Machine-learning estimates, not calculations

{"formula": "orthorhombic BaB₂Se₆(001)/orthorhombic perovskite YScO₃(001)", "xc": "ML-r2SCAN+rVV10", "work of separation [J/m²]": 0.51}
{"formula": "I4/mmm NbPd3(101) on I41md NbAs(001)", "xc": "ML-r2SCAN+rVV10", "work of separation [J/m²]": 5}
{"formula": "tetragonal Mo₅Ge₃(110)/rhombohedral NaHF₂(011̄2)", "xc": "ML-r2SCAN+rVV10", "remark": "this method failed a lab check: work of separation", "work of separation [J/m²]": 0.95}
{"formula": "orthorhombic Ir₂Si(001)/B1 LiF(100)", "xc": "ML-r2SCAN+rVV10", "remark": "this method failed a lab check: work of separation", "work of separation [J/m²]": 0.33}
{"formula": "Pnma NiSi(111) on P63/mmc Tm(0001)", "xc": "ML-r2SCAN+rVV10", "work of separation [J/m²]": 3.95}
{"formula": "tetragonal Mo₂N(100)/tetragonal TaRu(111)", "xc": "ML-r2SCAN+rVV10", "work of separation [J/m²]": 4.35}
{"formula": "Fm-3m TiN(100) on Pmmn Ag3Sn(100)", "xc": "ML-r2SCAN+rVV10", "work of separation [J/m²]": 1.12}
{"formula": "orthorhombic Na₂S₅(110)/orthorhombic Ag₂SO₄(011)", "xc": "ML-r2SCAN+rVV10", "work of separation [J/m²]": 0.74}
{"formula": "tetragonal NbP(001)/cubic ScSe(100)", "xc": "ML-r2SCAN+rVV10", "work of separation [J/m²]": 1.96}
{"formula": "cubic TiN(100)/β-BaCu₄S₃(010)", "xc": "ML-r2SCAN+rVV10", "remark": "this method failed a lab check: work of separation", "work of separation [J/m²]": 0.59}
{"formula": "tetragonal Zr₉S₂(001)/cubic YSb(100)", "xc": "ML-r2SCAN+rVV10", "work of separation [J/m²]": 1.88}
{"formula": "hexagonal YCu₅(101̄0)/orthorhombic Ru₅Si₃(100)", "xc": "ML-r2SCAN+rVV10", "work of separation [J/m²]": 4.16}
{"formula": "polar orthorhombic ZrO₂(100)/tetragonal Sr₄As₂O(001)", "xc": "ML-r2SCAN+rVV10", "work of separation [J/m²]": 1.29}
{"formula": "P21212 Pd7Se4(010) on Pm-3m NdZn(100)", "xc": "ML-r2SCAN+rVV10", "work of separation [J/m²]": 3.26}
{"formula": "B1 KI(100)/GaSe(0001) (P6₃/mmc)", "xc": "ML-r2SCAN+rVV10", "work of separation [J/m²]": 0.18}
{"formula": "fluorite-type DyH₂(110)/CsCl-type YAg(110)", "xc": "ML-r2SCAN+rVV10", "work of separation [J/m²]": 1.83}
{"formula": "Pnma TiSi(001) on Fm-3m Cu(111)", "xc": "ML-r2SCAN+rVV10", "work of separation [J/m²]": 2.88}
{"formula": "monoclinic LaNbO₄(221̄)/M'-type GdTaO₄(010)", "xc": "ML-r2SCAN+rVV10", "work of separation [J/m²]": 1.56}
{"formula": "P21/m HfS3(001) on R-3m B6O(01-12)", "xc": "ML-r2SCAN+rVV10", "work of separation [J/m²]": 1.59}
{"formula": "Fd-3m Bi2Ir2O7(100) on Pm-3m LaAlO3(100)", "xc": "ML-r2SCAN+rVV10", "remark": "this method failed a lab check: work of separation", "work of separation [J/m²]": 1.42}
{"formula": "hcp Er(101̄0)/CsCl-type ErMg(100)", "xc": "ML-r2SCAN+rVV10", "work of separation [J/m²]": 2.23}
{"formula": "cubic LaZn(111)/tetragonal FePt(001)", "xc": "ML-r2SCAN+rVV10", "work of separation [J/m²]": 3.34}
{"formula": "hexagonal ZrB₂(101̄1)/cubic ZnTe(110)", "xc": "ML-r2SCAN+rVV10", "remark": "this method failed a lab check: work of separation", "work of separation [J/m²]": 1.29}
{"formula": "cubic LaPb₃(111)/cubic MgAg(111)", "xc": "ML-r2SCAN+rVV10", "work of separation [J/m²]": 1.52}
{"formula": "trigonal V₆C₅(0001)/hexagonal BaAgP(0001)", "xc": "ML-r2SCAN+rVV10", "remark": "this method failed a lab check: work of separation", "work of separation [J/m²]": 1.03}
{"formula": "Ta(110) on ReB2(11−20) (rhenium diboride structure)", "xc": "ML-r2SCAN+rVV10", "remark": "this method has passed no lab check, and failed one on pairs that react", "work of separation [J/m²]": 5.77}
{"formula": "trigonal CaI₂(0001)/orthorhombic Sc₂S₃(001)", "xc": "ML-r2SCAN+rVV10", "work of separation [J/m²]": 0.26}
{"formula": "orthorhombic perovskite NaMgF₃(001)/cubic CaF₂(110)", "xc": "ML-r2SCAN+rVV10", "work of separation [J/m²]": 0.77}
{"formula": "cubic Yb(111)/tetragonal Ta₃B₂(100)", "xc": "ML-r2SCAN+rVV10", "work of separation [J/m²]": 2.45}
{"formula": "cubic ZrC(100)/bct In(101)", "xc": "ML-r2SCAN+rVV10", "work of separation [J/m²]": 1.53}
{"formula": "cubic BN(100)/antifluorite Na₂Te(111)", "xc": "ML-r2SCAN+rVV10", "work of separation [J/m²]": 0.64}
{"formula": "cubic Fe(110)/tetragonal Ba₂OTe(001)", "xc": "ML-r2SCAN+rVV10", "remark": "this method failed a lab check: work of separation", "work of separation [J/m²]": 0.76}